Formula & Symmetry & Functional & Phonon contribution to the Helmholtz free energy (T = 1000 K) [meV atom⁻¹] \\
\hline
Zn2(SeO3)(SeO4) & P-1 & ML-r²SCAN & -241 \\
langasite-type Sr$_{3}$Ga$_{3}$NbSi$_{2}$O$_{14}$ & - & ML-r²SCAN & -209 \\
AgPd2(AsO4)2 & R32 & ML-r²SCAN & -242 \\
orthorhombic Ba1 S3 Te1 & Pnma & ML-r2SCAN+rVV10 & -437 \\
Nb2HfAs & P63/mmc & ML-r²SCAN & -395 \\
tetragonal Ca4 O1 P1 Sb1 & I4mm & ML-r²SCAN & -364 \\
K6MgSe4 & P-1 & ML-r²SCAN & -488 \\
triclinic Gd6 La9 Mo2 O15 Se3 & P-1 & ML-r²SCAN & -344 \\
cubic As7 Co8 N1 & F-43m & ML-r²SCAN & -330 \\
orthorhombic Y-Cr-Pt-Rh compound Y$_{2}$Cr$_{3}$Pt$_{5}$Rh$_{2}$ & Cmmm & ML-r²SCAN & -433 \\
Tl2Cr2US6 & C2/m & ML-r²SCAN & -406 \\
triclinic silver bismuth ruthenium oxide AgBiRuO$_{4}$ & P1 & ML-r²SCAN & -293 \\
rhombohedral strontium scandium hafnium oxide SrSc$_{2}$HfO$_{6}$ & R32 & ML-r²SCAN & -228 \\
orthorhombic F6 Ga2 Si1 & Fmmm & ML-r2SCAN+rVV10 & -308 \\
orthorhombic zinc cobalt nickel fluoride ZnCo$_{2}$NiF$_{8}$ & Cmm2 & ML-r²SCAN & -277 \\
tetragonal Mg2 O1 Sc2 Si2 & I4/mmm & ML-r²SCAN & -276 \\
Zr2Bi6Se3S3 & P1 & ML-r2SCAN+rVV10 & -498 \\
orthorhombic barium magnesium sulfide BaMg$_{2}$S$_{3}$ & Immm & ML-r2SCAN+rVV10 & -352 \\
hexagonal gallium scandium telluride GaScTe$_{2}$ & P-6m2 & ML-r2SCAN+rVV10 & -479 \\
orthorhombic magnesium gallium sulfide Mg$_{2}$Ga$_{2}$S$_{5}$ & Ima2 & ML-r²SCAN & -316 \\
monoclinic palladium phosphide Pd$_{3}$P$_{11}$ & Cm & ML-r²SCAN & -282 \\
orthorhombic Ag1 Er1 P2 Se6 & Ama2 & ML-r2SCAN+rVV10 & -443 \\
NaBa2IO6 & Fm-3m & ML-r²SCAN & -269 \\
CuInGaO4 & P21/m & ML-r²SCAN & -222 \\
cubic vanadium gallium phosphide V$_{6}$GaP & Pm-3 & ML-r²SCAN & -301 \\
tetragonal Cs5 F1 Nd4 O16 Si4 & I-4 & ML-r²SCAN & -261 \\
monoclinic thallium iron copper fluoride Tl$_{3}$FeCu$_{2}$F$_{16}$ & P2$_{1}$/c & ML-r²SCAN & -316 \\
LiRh(PO4)(OH) & P-1 & ML-r2SCAN+U & -93 \\
orthorhombic Ba1 N2 S6 & Cmce & ML-r²SCAN & -328 \\
cubic zirconium ruthenium carbide ZrRu$_{3}$C & Pm-3m & ML-r²SCAN & -300 \\
triclinic Dy2 Ge2 O14 Te2 Zn1 & P-1 & ML-r²SCAN & -216 \\
LaCuAs & P-6m2 & ML-r²SCAN & -451 \\